Properties predicted by machine learning (not first-principles results):

Ag(In) alloy at 900 K by ML-r2SCAN → GB segregation free energy -0.11 eV